A machine-learned model estimated all of the following values to approximate the stated functional; they are not calculations or measurements. Some random noise has been added.

For a single Cr interstitial at the interface that Si(001) forms with Ti2AlN (remark: an idealized interface), the interfacial segregation energy at the estimated r2SCAN level of theory is -2.1 eV.
The short answer is that the estimated r2SCAN interfacial segregation energy for one N atom in place of a host Si atom at the interface of Rh2Ge (Co2Si type) on SiGe(001) (remark: an idealized interface) is about -1.61 eV.
If estimated r2SCAN is used for CuAl on SiGe(110) with one vanadium atom in an interstitial position at the interface (remark: an idealized interface), the resulting segregation energy (minimum dopant energy over interface sites minus its energy within the semiconductor) is -2.80 eV.
For reference, the estimated r2SCAN interface segregation energy (referenced to the dopant inside the semiconductor, negative if the best interface site attracts it) for Zn at an interstitial site at the junction of Tl and Ge(111) (remark: an idealized interface) is -1.63 eV.
For Be on SiGe(001) with interstitial Ni at the interface (remark: an idealized interface), the segregation energy expected from estimated r2SCAN is about -2.18 eV.
Density functional theory with estimated r2SCAN puts the interfacial segregation energy (energy at the preferred interface site, taking the semiconductor interior as zero) for one Nb atom in an interstitial position located at the Ge(001)/Mo (bcc) boundary (remark: an idealized interface) at -2.40 eV.
The estimated r2SCAN functional places the best-site segregation energy (interface minus semiconductor interior) for amorphous CaO on Si(001) with an extra H atom between lattice sites at the interface (remark: an idealized interface; a learned potential made the glass) at -1.3 eV.
For the best-site segregation energy for one Ti atom in an interstitial position at the plane of contact between Hf and Si(110) (remark: an idealized interface), the estimated r2SCAN value is about -2.34 eV.
The estimated r2SCAN result for the segregation energy (minimum dopant energy over interface sites minus its energy within the semiconductor) of substitutional Al on the Si site at the buried interface of YC2-covered Si(110) (remark: an idealized interface) is -1.4 eV.
The value we adopt for the estimated r2SCAN interfacial dopant segregation energy of the CaSi/Ge(110) heterointerface hosting the Na interstitial (remark: an idealized interface) is about -0.4 eV.
Q: What is the estimated r2SCAN minimum segregation energy (interface minus semiconductor interior, at the most favourable site) for Ni3Ge (Cu3Au type) on Si(110) with the N_Si substitutional defect at the interface (remark: an idealized interface)? A: about -3.0 eV.
This section concerns the LaGe/SiGe(110) interface with In on a host lattice site (remark: an idealized interface), whose interface segregation energy (lowest-energy interface site minus semiconductor bulk site) in estimated r2SCAN is -1.4 eV.
The dopant segregation energy for Sc at an interstitial site at the SiGe(110) face beneath a layer of V (remark: an idealized interface), according to estimated r2SCAN, is about -3.0 eV.
Density functional theory with estimated r2SCAN puts the segregation energy (best interface site versus semiconductor bulk, negative values favour pile-up) for the Mn interstitial located at the SiGe(110)/PtSi boundary (remark: an idealized interface) at -1.8 eV.
